Rough figures, taken from calculations and perturbed at random.

The approximate r²SCAN+rVV10 with HSE06 band edges prediction for the conduction band offset ΔE_c (positive if lower in PbF2) of Nd2O2Te(103) on top of PbF2(110) (remark: 4f levels left out) is -0.28 eV.
Modelling oxygen substituted for arsenic at the interface of Al0.5Ga0.5As grown on GaAs(001) (areal density 1.56 × 10¹⁴ cm⁻²) with approximate DFT-HSE06, one finds that the energy difference ΔE (As site in the 2nd Al0.5Ga0.5As atomic plane minus main interfacial site) is about -0.05 eV.
We consider a film of Zr on a-SiO2 (remark: a learned potential made the glass), for which the approximate DFT-r2SCAN unrelaxed W_sep is about 3.7 J/m^2.
In approximate DFT-r2SCAN, the migration energy (E_m) for three-dimensional transport associated with P_i migration in corundum aluminium oxide (singly negative) is about 1.5 eV.
What does approximate PBE0 give for the (2-/1-) level relative to the valence band maximum of a substitutional Ti impurity at the Hf site in HfSiO4 (hafnium orthosilicate) (I4_1/amd, No. 141)? about 6.77 eV.
With exchange and correlation described by approximate DFT-HSE06, the metastable (3+/4+) level's depth below the conduction band minimum for N on O's site in monoclinic HfO2 (P21/c) is 4.76 eV.
With approximate DFT-HSE06, the metastable (2+/3+) level relative to the valence band maximum for a pair made of a substitutional F impurity at the O site and a substitutional N impurity at the O site in monoclinic hafnium dioxide (P2_1/c, No. 14) is 1.38 eV.
Going by approximate r²SCAN (Ansatz, unrelaxed), the electron Schottky barrier shift Δφ_Bn for a-Ti0.50Si0.50/Si interface model 9 with Al_Si in plane 4 (site 4, 4 Si in the first shell) should be about 0.61 eV.
The approximate DFT-r2SCAN number for the 3D migration energy E_m (upper bound) of Ta_i migration in zircon-type hafnium orthosilicate (net charge +5) is 1.86 eV.
This section concerns a pair made of a substitutional Cl impurity at the Te site and a Te monovacancy in zinc-blende cadmium(II) telluride (remark: the host may rearrange around Cl_Te–v_Te(+1)), whose binding energy of the complex (energy cost of separating the pair) for neutral pair from neutral constituents in approximate DFT-HSE06 is 0.13 eV.
The predicted binding energy of the complex (energy cost of separating the pair) for n-type limit, E_F = E_c for a pair made of a substitutional F impurity at the O site and a substitutional K impurity at the Sn site in alpha-stannous oxide (P4/nmm, No. 129), using approximate DFT-HSE06, is about 0.11 eV.
Method: approximate r²SCAN+rVV10 with HSE06 band edges; property: conduction band offset ΔE_c (positive if lower in arsenene); structure: monolayer ZnPS3 stacked on monolayer arsenene; value: 0.4 eV.
Note that the approximate DFT-HSE06 interfacial segregation energy relative to bulk Al0.5Ga0.5As for Cu as an interstitial at the interface of Al0.5Ga0.5As on GaAs(001) (1.56×10¹⁴ per cm²) is about 0.0 eV.
Approximate DFT-r2SCAN puts the interfacial segregation energy relative to bulk GaAs for the GaAs/Ge(001) interface containing F interstitials (areal density 1.55 × 10¹⁴ cm⁻²) at about -0.25 eV.
